Task: estimate the ML-r2SCAN meta-GGA result for PrMgCo4 (F-43m).
Answer: intraband plasma frequency 3.75 eV

Task: estimate the ML-r2SCAN meta-GGA result for In2Pt5Ti5 (Cm).
Answer: intraband plasma frequency 1.75 eV

Task: estimate the ML-r2SCAN meta-GGA result for AgAl4La2Pt3 (P-4m2).
Answer: intraband plasma frequency 4.19 eV

Q: What does ML-r²SCAN, from the Fermi surface give for bismuth dioxide (BiO2) (Fm-3m)?
A: The average plasma frequency ωp is 3.51 eV.

Q: What does ML-r2SCAN meta-GGA give for AuTi5 (P63/mcm)?
A: The intraband plasma frequency is 2.20 eV.

Q: What does ML-r2SCAN meta-GGA give for AuNbZr (P4/nmm)?
A: The intraband plasma frequency is 4.61 eV.

Task: estimate the ML-r²SCAN, from the Fermi surface result for Ag5Rh2S7Tl (P4/mmm).
Answer: average plasma frequency ωp 1.35 eV

Task: estimate the ML-r²SCAN+rVV10 result for LaSb6Sc5 (P1).
Answer: intraband plasma frequency 2.02 eV

Q: What does ML-r2SCAN meta-GGA give for B4Mn3MoTa2 (Amm2)?
A: The intraband plasma frequency is 2.38 eV.

Q: What does ML-r2SCAN meta-GGA give for BaCaNb10 (Pmmm)?
A: The intraband plasma frequency is 3.82 eV.

Q: What does ML-r2SCAN meta-GGA give for Ba2IrMg8 (Immm)?
A: The intraband plasma frequency is 3.32 eV.

Q: What does ML-r2SCAN meta-GGA give for GaN2V5 (Immm)?
A: The intraband plasma frequency is 3.13 eV.

Q: What does ML-r2SCAN meta-GGA give for C2HfTi2 (R-3m)?
A: The intraband plasma frequency is 3.34 eV.

Task: estimate the ML-r²SCAN+rVV10 result for La4PSe17Te4Tl12 (P2/m).
Answer: intraband plasma frequency 1.46 eV

Task: estimate the ML-r2SCAN meta-GGA result for AlV5 (Cmmm).
Answer: intraband plasma frequency 2.64 eV

Q: What does ML-r²SCAN+rVV10 give for La3Se2Zr (C2/m)?
A: The intraband plasma frequency is 2.00 eV.

Task: estimate the ML-r2SCAN meta-GGA result for Ba2NiSi3 (I4/m).
Answer: intraband plasma frequency 2.40 eV

Task: estimate the ML-r²SCAN+rVV10 result for Bi2NiY4 (I4/mmm).
Answer: intraband plasma frequency 2.16 eV

Q: What does ML-r2SCAN meta-GGA give for FeLa4Mg5Re3Te (P-62m)?
A: The intraband plasma frequency is 1.90 eV.

Task: estimate the ML-r2SCAN meta-GGA result for Au7Ca2Ga2 (C2/m).
Answer: intraband plasma frequency 4.87 eV

Q: What does ML-r2SCAN meta-GGA give for InRh9Sb2 (P63mc)?
A: The intraband plasma frequency is 2.88 eV.

Task: estimate the ML-r2SCAN meta-GGA result for La2TiSiGeAu (Pnnm).
Answer: intraband plasma frequency 1.69 eV

Q: What does ML-r2SCAN meta-GGA give for Ga3La2Pt4Sb (P-4m2)?
A: The intraband plasma frequency is 3.98 eV.

Q: What does ML-r2SCAN meta-GGA give for Ga2Mn (Cmmm)?
A: The intraband plasma frequency is 3.46 eV.